amorphous HfO₂–TeO₂–B₂O₃ (75 mol% HfO₂, 20.8 mol% TeO₂, 4.2 mol% B₂O₃) by ML-r2SCAN+rVV10 (remark: a learned potential made the glass) => Young's modulus 107 GPa
Sr₂₁CaAl₁₆Ag₇Au₉ in #99 by ML-DFT-r2SCAN => plasma frequency 2.59 eV
strontium metavanadate (SrV₂O₆) in #21, Sr vacancy (Vac_Sr) diffusion, ion charge: 2, path: the easiest by ML-HSE06 on a learned potential's paths => migration barrier 1.84 eV
a-HfO₂ covered by FeTi by ML-DFT-r2SCAN (remark: a learned potential made the glass) => unrelaxed work of separation 3.56 J/m²
SiO₂ (101) (I4̄2d)/cubic RbBr (100) interface by ML-r2SCAN+rVV10 with HSE06 band edges => valence offset (film less substrate) -2.46 eV
Y₅Ta₃Be₉N₁₃ in #187 by ML-DFT-r2SCAN => energy of formation -1.40 eV/atom
SrMg₄Si₂W₂O₁₄ in #36 by ML-r2SCAN+U, with HSE06's ε∞ => static permittivity 13.2
4H-SiC (0001) with a TiRh₃ overlayer by ML-r2SCAN with HSE06 band edges (remark: this method failed a lab check) => electron barrier 1.55 eV
ScSn3 in Pccn by ML-DFT-r2SCAN => shear modulus 27.0 GPa
Na2Np2O7 in P21/c by ML-DFT-r2SCAN => hole mass 20.3 m_e
barium hafnium sulfide (BaHfS₃) in #2 by ML-DFT-r2SCAN => electronic permittivity by r2SCAN 6.78
Fe₉Ga₂S₆ in #162 by ML-DFT-r2SCAN => bulk modulus 49.7 GPa
amorphous Si82Sr18 oxynitride with 28% N by ML-DFT-r2SCAN (remark: a learned potential made the glass) => formation energy -2.41 eV/atom
GaSb/Ga₀.₈₇₅In₀.₁₂₅P heterojunction, coherently strained to (001)-oriented InAs₀.₆₂₅Sb₀.₃₇₅ by ML-HSE06 + SOC (remark: this method failed a lab check) => electron barrier from the first layer into the second -0.49 eV
Ag (100)/monolayer PbI₂ by ML-r2SCAN+rVV10 with HSE06 band edges (remark: this method failed a lab check) => electron barrier -0.25 eV
Cd (0001)/monolayer BiOBr by ML-r2SCAN+rVV10 => unrelaxed work of separation 0.33 J/m²